# Properties predicted by machine learning

* AgGa7Ca4S3N6 (C2): ML-DFT (r2SCAN) B0 96 GPa
* InY3 (10-10) surface (P6_3/mmc): ML-RPBE RPBE-calculated adsorption energy E_ads for COOH -2.5 eV
* MnGeF6 (R-3): ML-r²SCAN+U (remark: without LO-TO splitting) highest Γ-point phonon frequency 640 cm⁻¹
* R-3m RbHoSe2(0001) on Pnnm InS(010), fit 2: ML-r²SCAN+rVV10 with HSE06 band edges (remark: 4f levels left out) VBO (film − the substrate) 1.8 eV
* ZrWTi amorphous alloy (atomic ratio Zr:W:Ti = 56:35:9): ML-DFT (r2SCAN) (remark: a learned potential made the glass) mass per unit volume 9.9 g/cm³
* HfAg2GeO5 (Pnma): ML-DFT (r2SCAN) total (electronic + ionic) dielectric constant 17
* Ag2Cu2Pd5 (C222_1): ML-DFT (r2SCAN) Drude plasma energy ħΩ_p 4.7 eV
* PtK2I6 (Fm-3m): ML-r²SCAN+rVV10 hole mass 1.1 m₀